amorphous Si88La6Ti6 oxynitride with 26% N | ML-HSE06 (remark: a learned potential made the glass) | predicted gap with tail states: 3.52 eV
TlSbTe2 [#166], Vac_Tl defect | ML-HSE06 (remark: further charges may be stable) | (0/-) acceptor level above the valence band: 0.00 eV
amorphous Si11Se30S59 | ML-r²SCAN+rVV10 (remark: a learned potential made the glass) | mass per unit volume: 2.64 g/cm3
Sr6Si3Se4S8 [#187] | ML-r²SCAN+rVV10 | average linear thermal expansivity at T = 300 K: 14.5 ppm/K